Estimated by a model fitted to DFT

compound  functional  remark  work of separation [J/m^2]
MoN(11-20)/ScRh3(111) interface  estimated r2SCAN+rVV10  -  4.32
hexagonal BN(0001)/CaCl2(010) interface  estimated r2SCAN+rVV10  -  0.21
Pnma Nb2C(100) on P63mc CdS(10-10)  estimated r2SCAN+rVV10  this method failed a lab check: work of separation  2
Fm-3m ZrC(100) on P21/m HfTe3(001)  estimated r2SCAN+rVV10  -  0.71
BaHI(001)/Li2Te(110) interface  estimated r2SCAN+rVV10  -  0.17
Fm-3m ErAs(100) on Pm-3m ScPt3(111)  estimated r2SCAN+rVV10  -  2.46
Pbam Ru5Si3(110) on Fm-3m Mg2Si(110)  estimated r2SCAN+rVV10  this method failed a lab check: work of separation  3.05
V3B2(100)/K2Te(110) interface  estimated r2SCAN+rVV10  this method failed a lab check: work of separation  0.98
Cmcm ZrSi2(021) on P63mc CdSe(10-10)  estimated r2SCAN+rVV10  this method failed a lab check: work of separation  0.77
NdCd(111)/BaSiO3(001) interface  estimated r2SCAN+rVV10  this method failed a lab check: work of separation  1.07
TaAs(001)/Ba3SiO5(001) interface  estimated r2SCAN+rVV10  this method failed a lab check: work of separation  1.19
Nb(110)/AuSn(10-11) interface  estimated r2SCAN+rVV10  -  2.89
trigonal SiO2(01-11)/LiI(110) interface  estimated r2SCAN+rVV10  -  0.57
La10Si8O3(10-10)/CuBSe2(110) interface  estimated r2SCAN+rVV10  this method failed a lab check: work of separation  1.12
Sb2Te(0001)/Os(0001) interface  estimated r2SCAN+rVV10  -  2.02
Pm-3m YbIn(100) on Pnma HfSi(210)  estimated r2SCAN+rVV10  -  2.05